Predictions of a model fitted to DFT for known or invented materials (not calculations)

ML-r2SCAN with HSE06 band edges predicts that N vacancy in RbCd(N3)3·H2O (P-1) (remark: further charges may be stable) has a transition level above valence band (0/-1) of 3.92 eV.
ML-DFT-HSE06 predicts that the N(S) defect in HfTiS4 (hafnium titanium sulfide) (Pmn21, orthorhombic) (remark: further charges may be stable) has a transition level above valence band (0/-1) of 0.01 eV.
ML-r2SCAN with HSE06 band edges gives the N(Se) defect in BiRuSe (bismuth ruthenium selenide) (P21/c, monoclinic) (remark: further charges may be stable) a transition level above valence band (0/-1) of 0.61 eV.
ML-DFT-HSE06 predicts that the Sc(i) defect in Ge2O7Sc2 (P-1, triclinic) (remark: further charges may be stable) has a transition level above valence band (0/-1) of 4.81 eV.
ML-r2SCAN+rVV10 with HSE06 band edges predicts that F on S's site in Ag3TaS4 (P-43m) (remark: further charges may be stable) has a transition level above valence band (0/-1) of 1.88 eV.
ML-DFT-HSE06 gives the Sn(P) defect in Al4P6S18 (C2, monoclinic) (remark: further charges may be stable) a transition level above valence band (0/-1) of 1.04 eV.
ML-DFT-HSE06 predicts that the v(O) defect in B3La2O9Y (C2/c, monoclinic) (remark: further charges may be stable) has a transition level above valence band (0/-1) of 5.73 eV.
ML-r2SCAN+rVV10 with HSE06 band edges gives As vacancy in SnAs (C2/m) (remark: further charges may be stable) a transition level above valence band (0/-1) of 0.20 eV.